# Approximate values from a learned model for known or invented materials (not simulated directly)

ZrAg4Pt2Se5 (C222_1) / ML-r²SCAN / heat of formation -0.47 eV atom⁻¹